Machine-learning estimates, not calculations

| formula | symmetry | case | functional | remark | result |
|---|---|---|---|---|---|
| periclase (MgO) | - | carbon–sulfur defect pair (C_O–S_O) | estimated hybrid DFT (HSE06) | - | binding energy (positive if they attract) (C_O(+4) + S_O(0) → C_O–S_O(+4)) 1.34 eV |
| InGaZnO4 | P2/m | Nb on Zn's site next to Sc on In's site, an ordered alloy | estimated hybrid DFT (HSE06) | shallow levels aren't counted | transition level above valence band (+3/+2) 2.15 eV |
| wurtzite AlN | P6₃mc, hexagonal | hafnium–oxygen defect pair (Hf_Al–Oᵢ) | ML-hybrid DFT (HSE06) | - | binding energy (positive if they attract) (Hf_Al(+1) + O_i(-2) → Hf_Al–O_i(-1)) 1.99 eV |
| c-Si | - | substitutional boron atom paired with an interstitial vanadium atom | ML-estimated hybrid DFT (HSE06) | - | binding energy (positive if they attract) (Fermi level at the valence band's top) 0.96 eV |
| alpha-GaN | - | chlorine–fluorine defect pair (Cl_N–F_N) | ML-predicted hybrid DFT (HSE06) | - | binding energy (positive if they attract) (between neutral defects) 0.82 eV |
| cubic Sc₂O₃ | Ia3̄, cubic | beryllium–nitrogen defect pair (Be_Sc–N_O) | surrogate hybrid DFT (HSE06) | - | binding energy (positive if they attract) (Fermi level at mid-gap) -0.17 eV |
| alpha-Al2O3 | R-3c | La on Al's site next to Li on Al's site | ML-hybrid DFT (HSE06) | - | binding energy (positive if they attract) (Fermi level at the conduction band's bottom) 0.29 eV |
| cubic BAs | F-43m | Al on B's site next to Si on As's site | ML-predicted hybrid DFT (HSE06) | shallow levels aren't counted | transition level above valence band (0/-1) 0.2 eV |